Predictions of a model fitted to DFT (not calculations).

ML-r²SCAN predicts that a neutral Mn vacancy in Sr5MnS6 (C2/m) (Mn-rich) has an E_f of 2.8 eV.
ML-r²SCAN predicts that tetragonal YNaHg2F8 (No. 119) has a bulk modulus K of 85 GPa.
ML-r²SCAN+rVV10 gives amorphous Fe82Ca18 oxynitride with 34% N (remark: a learned potential made the glass) a Young's modulus of 103 GPa.
ML-r²SCAN+rVV10 gives the (110) surface of RbKAg2 (Cmcm) an E_vac − EF of 2.0 eV.
ML-r²SCAN+rVV10 predicts that the Cu(111)/SrMoO3(110) interface (remark: this method failed a lab check) has an ideal work of separation of 1.5 J/m².
ML-r²SCAN+D3 predicts that non-crystalline As–Sb (57 at.% As and 43 at.% Sb) (remark: a learned potential made the glass) has a per-atom formation energy of 0.0 eV per atom.
an ML model of a learned potential predicts that amorphous Sb79Sr21 oxide has a specific mass of 4.5 g/cm^3.
ML-r²SCAN predicts that a neutral vacant carbon site in orthorhombic ThB2C (No. 55) (C-rich limit) has an E_f of 2.2 eV.
an ML model of a dielectric-dependent hybrid+SOC predicts that KNb0.5Sb0.5O3/CaSnO3 on PbZr0.5Sn0.5O3(001) (remark: this method failed a lab check) has a CBM of CaSnO3 relative to KNb0.5Sb0.5O3 of -0.2 eV.
ML-r²SCAN with HSE06 band edges predicts that Sc5Si3 on Si(110), with segregated Zn (remark: this method failed a lab check) has an electron barrier height of 0.3 eV.
ML-r²SCAN predicts that amorphous Ge28Ga29As4Se39 (remark: a learned potential made the glass) has a total dielectric constant (electronic + ionic) of 16.
an ML model of a dielectric-dependent hybrid+SOC predicts that the junction between K0.5Na0.5TaO3 and LaAl0.5Sc0.5O3, pseudomorphic on SrTiO3(001) (remark: this method failed a lab check) has a VBM of K0.5Na0.5TaO3 relative to LaAl0.5Sc0.5O3 of -0.2 eV.